Machine-learning estimates for possibly hypothetical materials (not first-principles results)

crystal; symmetry; case; theory; ionization potential (IP) [eV]
RbY5Te8; C2/m; (001) surface; ML-r2SCAN; 4.17